# Surrogate-model predictions for possibly hypothetical materials (not calculations)

ML-r2SCAN meta-GGA run on crystalline W3HfN4 on amorphous Al2O3 with 7 O/nm² between them (remark: a learned potential made the glass; this method failed a lab check) finished: EWF = 5.37 eV
ML-r2SCAN meta-GGA run on film of Ag₃Ti on ZrO₂ (remark: a learned potential made the glass; this method failed a lab check) finished: EWF = 3.88 eV
ML-r2SCAN meta-GGA run on W3Ni on amorphous SiO2 (remark: a learned potential made the glass; this method failed a lab check) finished: EWF = 4.24 eV
ML-r2SCAN meta-GGA run on film of Co₃Tl on ZrO₂ (remark: a learned potential made the glass; this method failed a lab check) finished: EWF = 4.17 eV
ML-r2SCAN meta-GGA run on film of largely disordered Mo₃La on ZrO₂ (remark: a learned potential made the glass; this method failed a lab check) finished: EWF = 3.57 eV
ML-r2SCAN meta-GGA run on film of largely disordered Sc₃V on HfSiO₄, with 7 O/nm² at the interface (remark: a learned potential made the glass; this method failed a lab check) finished: EWF = 3.64 eV
ML-r2SCAN meta-GGA run on film of Ru₃Ti on ZrO₂ (remark: a learned potential made the glass; this method failed a lab check) finished: EWF = 4.27 eV
ML-r2SCAN meta-GGA run on film of largely disordered Pt₃Sr on Al₂O₃ (remark: a learned potential made the glass; this method failed a lab check) finished: EWF = 4.06 eV
ML-r2SCAN meta-GGA run on film of largely disordered ReZr on ZrO₂, with 4.5 O/nm² at the interface (remark: a learned potential made the glass; this method failed a lab check) finished: EWF = 3.59 eV
ML-r2SCAN meta-GGA run on film of crystalline Mo₃Ir on HfO₂, with 2 O/nm² at the interface (remark: a learned potential made the glass; this method failed a lab check) finished: EWF = 4.33 eV
ML-r2SCAN meta-GGA run on film of crystalline W₃AlN₄ on SiO₂ (remark: a learned potential made the glass; this method failed a lab check) finished: EWF = 4.25 eV
ML-r2SCAN meta-GGA run on InRh on amorphous Al2O3 (remark: a learned potential made the glass; this method failed a lab check) finished: EWF = 4.19 eV
ML-r2SCAN meta-GGA run on film of largely disordered Be₃Pt on Al₂O₃, with 4.5 O/nm² at the interface (remark: a learned potential made the glass; this method failed a lab check) finished: EWF = 4.06 eV
ML-r2SCAN meta-GGA run on film of Fe₃Mo on Al₂O₃ (remark: a learned potential made the glass; this method failed a lab check) finished: EWF = 4.27 eV
ML-r2SCAN meta-GGA run on film of Zr₃Ga on HfO₂ (remark: a learned potential made the glass; this method failed a lab check) finished: EWF = 3.51 eV
ML-r2SCAN meta-GGA run on film of MoSc on HfO₂, with 7 O/nm² at the interface (remark: a learned potential made the glass; this method failed a lab check) finished: EWF = 3.37 eV
ML-r2SCAN meta-GGA run on film of Ca on Al₂O₃, with 4.5 O/nm² at the interface (remark: a learned potential made the glass; this method failed a lab check) finished: EWF = 3.17 eV
ML-r2SCAN meta-GGA run on film of NbMg on SiO₂ (remark: a learned potential made the glass; this method failed a lab check) finished: EWF = 3.38 eV
ML-r2SCAN meta-GGA run on film of crystalline WN on ZrO₂, with 4.5 O/nm² at the interface (remark: a learned potential made the glass; this method failed a lab check) finished: EWF = 4.56 eV
ML-r2SCAN meta-GGA run on film of MnNb on ZrO₂, with 2 O/nm² at the interface (remark: a learned potential made the glass; this method failed a lab check) finished: EWF = 3.94 eV
ML-r2SCAN meta-GGA run on film of crystalline W₃ZrC₄ on Al₂O₃ (remark: a learned potential made the glass; this method failed a lab check) finished: EWF = 3.97 eV
ML-r2SCAN meta-GGA run on film of Sc₃Ni on Al₂O₃ (remark: a learned potential made the glass; this method failed a lab check) finished: EWF = 3.43 eV
ML-r2SCAN meta-GGA run on film of Mo₃Ga on ZrO₂, with 4.5 O/nm² at the interface (remark: a learned potential made the glass; this method failed a lab check) finished: EWF = 4.40 eV
ML-r2SCAN meta-GGA run on film of Mn₃Sr on Al₂O₃ (remark: a learned potential made the glass; this method failed a lab check) finished: EWF = 3.27 eV
ML-r2SCAN meta-GGA run on film of Co₃V on Al₂O₃ (remark: a learned potential made the glass; this method failed a lab check) finished: EWF = 4.33 eV
ML-r2SCAN meta-GGA run on PbW on amorphous HfO2 with 2 O/nm² between them (remark: a learned potential made the glass; this method failed a lab check) finished: EWF = 4.44 eV
ML-r2SCAN meta-GGA run on Hf3Cu on amorphous ZrO2 with 2 O/nm² between them (remark: a learned potential made the glass; this method failed a lab check) finished: EWF = 3.64 eV
ML-r2SCAN meta-GGA run on film of largely disordered AuTi on SiO₂ (remark: a learned potential made the glass; this method failed a lab check) finished: EWF = 4.03 eV
ML-r2SCAN meta-GGA run on film of CoSr on ZrO₂, with 4.5 O/nm² at the interface (remark: a learned potential made the glass; this method failed a lab check) finished: EWF = 3.49 eV
ML-r2SCAN meta-GGA run on film of crystalline V₃TaC₄ on ZrO₂ (remark: a learned potential made the glass; this method failed a lab check) finished: EWF = 4.19 eV
ML-r2SCAN meta-GGA run on film of largely disordered RuCa on Al₂O₃ (remark: a learned potential made the glass; this method failed a lab check) finished: EWF = 3.27 eV
ML-r2SCAN meta-GGA run on CaPb on amorphous SiO2 (remark: a learned potential made the glass; this method failed a lab check) finished: EWF = 3.11 eV